About these data: all values are estimated by a machine-learned model of the named method and are neither calculated nor measured. Some random noise has been added.

The pair binding energy (neutral charge states, negative if unbound) obtained with ML-HSE06 for a single Al interstitial as a nearest neighbour of Mg substituting for Zn in ZnS is 0.8 eV.
The value we adopt for the ML-HSE06 defect binding energy (pair and separate parts all uncharged, positive means bound) of the product of interstitial Cl falling into a single Sn vacancy in rutile SnO2 is 6.22 eV.
We consider substitutional Ag on the B site next to the Co interstitial in cubic BN, for which the ML-HSE06 pair dissociation energy (energy needed to split the neutral pair into isolated neutral defects) is about 4.9 eV.
With the ML-HSE06 functional, the binding energy (cost of moving the two defects far apart, all species neutral) for the 1NN complex of Mn at an interstitial site with the Zr-on-Ge substitution in germanium works out to 2.13 eV.
With the ML-r2SCAN functional, the segregation energy per dopant atom for one Cu atom in an interstitial position at the Si(111) face beneath a layer of Ga (remark: an idealized interface) works out to -1.59 eV.
Within the ML-r2SCAN approximation, the segregation energy for an interface between WNi4 and Si(001) containing an interstitial Ta atom (remark: an idealized interface) takes the value -2.7 eV.
The entry for substitutional Al on the Si site at the buried interface of Pt3In-covered Si(001) (remark: an idealized interface) records the ML-r2SCAN minimum segregation energy (interface minus semiconductor interior, at the most favourable site) as about -1.6 eV.
Estimated relaxed work of separation (impurity left on the energetically preferred surface) for an interface holding 13.7 atoms of F per square nanometre between Ga(010) and fluorite-type NiSi2(110) (remark: this method has passed no lab check, and failed one on pairs that react) (ML-r2SCAN+rVV10): 0.34 J/m2.
If ML-HSE06 is used for Sr occupying one La site immediately neighbouring Si substituting for O in La2O3 (P-3m1), the resulting neutral-state binding energy is 1.5 eV.
